Surrogate-model predictions

Q: What does surrogate HSE06 give for strontium at a silicon site beside an antimony atom occupying a silicon site in β-Si3N4 (P63/m)?
A: The pair binding energy (Sb_Si(+1) + Sr_Si(-2) → Sb_Si–Sr_Si(-1)) is 1.24 eV.